Crystal, Functional, Electron injection barrier [eV]
Al(001)/rock salt-structured BaO(001) interface, ML-r2SCAN+rVV10 with HSE06 band edges, 0.49
Ir(001)/Sn-terminated orthorhombic perovskite-structured CaSnO₃(010) interface, ML-r2SCAN+rVV10 with HSE06 band edges, 1.78
Pt₃Sn(111)/X1 oxyorthosilicate-structured La₂SiO₅(100) interface, ML-r2SCAN+rVV10 with HSE06 band edges, 3.40
Rh(001)/wurtzite-structured AlN(11−20) interface, ML-r2SCAN+rVV10 with HSE06 band edges, 3.32
CuPd(110) on SnO2(110) (rutile structure), ML-r2SCAN+rVV10 with HSE06 band edges, 0.04
Mo(110)/BN(110) (zinc blende type) interface, ML-r2SCAN+rVV10 with HSE06 band edges, 3.23
Rh(111)/SnO2-terminated cubic perovskite-structured BaSnO₃(001) interface, ML-r2SCAN+rVV10 with HSE06 band edges, 0.33
Pt(111)/wurtzite-structured BeO(10−10) interface, ML-r2SCAN+rVV10 with HSE06 band edges, 6.16
Rh(111)/zircon-structured ScPO₄(100) interface, ML-r2SCAN+rVV10 with HSE06 band edges, 2.49
Pt₃Sn(111)/bismite-structured Bi₂O₃(010) interface, ML-r2SCAN+rVV10 with HSE06 band edges, 1.60
Sn(100)/Si-terminated X1 oxyorthosilicate-structured La₂SiO₅(010) interface, ML-r2SCAN+rVV10 with HSE06 band edges, 2.24
Al(111)/fluorite-structured SrF₂(110) interface, ML-r2SCAN+rVV10 with HSE06 band edges, 2.62
Al3Sc(111) on SrO(001) (rock salt structure), ML-r2SCAN+rVV10 with HSE06 band edges, 1.35
Au(001) on CaF2(111) (fluorite structure), ML-r2SCAN+rVV10 with HSE06 band edges, 4.62
Fe(110)/HfO₂(001) (tetragonal zirconia type) interface, ML-r2SCAN+rVV10 with HSE06 band edges, 1.85
Al₃Sc(111)/shcherbinaite-structured V₂O₅(001) interface, ML-r2SCAN+rVV10 with HSE06 band edges, 0.33
CuZn(110)/β-YF3-structured YF₃(001) interface, ML-r2SCAN+rVV10 with HSE06 band edges, 4.30
Pd(111)/valentinite-structured Sb₂O₃(100) interface, ML-r2SCAN+rVV10 with HSE06 band edges, 1.61
Ni(001)/B-type pentoxide-structured Nb₂O₅(111) interface, ML-r2SCAN+rVV10 with HSE06 band edges, 0.56
Rh(001)/B-type pentoxide-structured Ta₂O₅(110) interface, ML-r2SCAN+rVV10 with HSE06 band edges, 2.04
NiAl(110)/Sr-terminated orthorhombic perovskite-structured SrZrO₃(010) interface, ML-r2SCAN+rVV10 with HSE06 band edges, 1.48
In(101)/fluorite-structured PbF₂(110) interface, ML-r2SCAN+rVV10 with HSE06 band edges, 1.96
Ni(001)/monoclinic tungsten trioxide-structured WO₃(001) interface, ML-r2SCAN+rVV10 with HSE06 band edges, 0.21
CuZn(110)/SnO2-terminated cubic perovskite-structured BaSnO₃(001) interface, ML-r2SCAN+rVV10 with HSE06 band edges, -0.03